barium calcium germanide (BaCa2Ge4) [P42/mnm] by ML-r2SCAN (remark: probably metallic, and in good metals electrons carry most of the heat) → theoretical minimum κL 0.578 W m⁻¹ K⁻¹